To the reader: each result here is what a machine-learned model estimates the named functional would give, not a calculation or measurement. Some random noise has been added.

As for gallium incorporated on the calcium sublattice adjacent to the chromium interstitial in CaF2 (Fm-3m), the binding energy Eb for neutral defects (positive if bound) with ML-estimated HSE comes out at 1.59 eV.
In this work, the segregation energy (best interface site versus semiconductor bulk, negative values favour pile-up) for Mg substituting for Si where Pd₅B₂ meets Si (001) (remark: an idealized interface) at the ML-estimated r²SCAN level is -3.7 eV.
ML-estimated HSE predicts the pair binding energy (neutral charge states, negative if unbound) for the nearest-neighbour pair of a vacancy left by a missing S atom and the Cu adatom in 1L WS₂ to be about 2.56 eV.
Modelling Sn (100) in contact with MoB (110) across an interface containing a sheet density of 5.4e14 S atoms per cm² (remark: this method has passed no lab check, and failed one on pairs that react) with ML-estimated r2SCAN+rVV10, one finds that the separation energy per unit area (after relaxation, impurity kept on the side that minimizes the energy) is 0.7 J/m².
We consider an interface between amorphous Sc₀.₉Al₀.₁O₁.₅ and Si (001) containing a single Cu interstitial (remark: an idealized interface; a learned potential made the glass), for which the ML-estimated r²SCAN best-site segregation energy is -0.89 eV.
As for the N_i–Se_Si pair in diamond cubic silicon (#227), the binding energy (positive if they attract) (between neutral defects) with ML-estimated HSE comes out at 1.4 eV.
The work of separation (relaxed separated slabs minus the joined interface, per unit area, with the impurity on its preferred side) that ML-estimated r2SCAN+rVV10 assigns to the Ni (001)/TiN (001) stack with N at 2.5 atoms per nm² between the layers (remark: this method has passed no lab check, and failed one on pairs that react) is 2.3 J/m².
Result for Ta-terminated Ta₂B (001) covered first with Mn at an areal density of 11.0 nm^-2 and then with Re (0001) (remark: this method has passed no lab check, and failed one on pairs that react), ML-estimated r2SCAN+rVV10 level, work of separation (relaxed separated slabs minus the joined interface, per unit area, with the impurity on its preferred side): 4.9 J/m².
The short answer is that the ML-estimated r²SCAN segregation energy (final minus initial energy as the dopant leaves the semiconductor interior for the best interface site) for Sc₃Si₅ on Si (001) with one Au atom in an interstitial position at the interface (remark: an idealized interface) is -1.8 eV.
For the incremental interstitial binding energy for interstitial Cl trapped by a vacancy with four P on neighbouring lattice sites in germanium (Ge) (remark: all defects neutral), the ML-estimated HSE value is about 1.8 eV.
Checked the ML-estimated r²SCAN dopant segregation energy for a substitutional In atom at the interface that Si (001) forms with YH₂ (remark: an idealized interface) and got about -1.3 eV.
System: the defect in Ge made by adding the Fe interstitial to a monovacancy with three Se substituted in its first shell (remark: all defects neutral); functional: ML-estimated HSE; interstitial trapping energy: about 2.3 eV.
